Output of a DFT surrogate for known or invented materials.

potassium-silicon-selenium glass (12 at.% K, 23 at.% Si and 65 at.% Se); ML-r²SCAN with HSE06's shift (remark: a learned potential made the glass; this method failed a lab check); predicted E_Tauc 2.4 eV
AgNbO3/PbZrO3, coherently strained to (001)-oriented SrTiO3; an ML model of a dielectric-dependent hybrid + spin-orbit coupling (remark: this method failed a lab check); ΔE_c (PbZrO3 relative to AgNbO3) 1.1 eV
PdSn3 on H-terminated diamond(001); ML-r2SCAN meta-GGA; specific interface energy γ_i 0.7 J m⁻²
BaMg3Ga3 intermetallic (P2_1/m); ML-r2SCAN meta-GGA; plasma frequency ω_p 3.4 eV
amorphous ZrO2–crystalline Ti3Ag interface; ML-r2SCAN meta-GGA (remark: a learned potential made the glass); ideal work of separation with unrelaxed surfaces 4.2 J m⁻²
KTaO3/SrZrxHf1−xO3 (x = 0.75), coherently strained to (001)-oriented Ca0.5Pb0.5Zr0.5Sn0.5O3; an ML model of a dielectric-dependent hybrid + spin-orbit coupling (remark: this method failed a lab check); ΔE_c (SrZr0.75Hf0.25O3 relative to KTaO3) 1.9 eV
scandium tantalum boride ScTa2B6 (P6/mmm), (30-32) surface; ML-r2SCAN meta-GGA; work function φ 4.2 eV
Ga2Al3Sb5 (I-4m2); ML-r²SCAN+rVV10; compression modulus 57 GPa
Ga2InY3Ca4Ba2Te15 (Cmc2_1), Mg replacing Ca (Mg_Ca), in the growth limit that most favours this defect; ML-r²SCAN+rVV10 with HSE06 band edges (remark: further charges may be stable); midgap formation energy 0.3 eV
K2Ge(OH)6 (R-3); ML-r2SCAN meta-GGA; elastic shear modulus 20 GPa
AlAs0.9375P0.0625/In0.5Ga0.5As0.25P0.75 on GaAs(001); ML-HSE06 + spin-orbit coupling (remark: this method failed a lab check); ΔE_c (In0.5Ga0.5As0.25P0.75 relative to AlAs0.9375P0.0625) -0.1 eV
V5S4 (I4/m), neutral V vacancy, V-rich; ML-r2SCAN meta-GGA; energy of formation 0.9 eV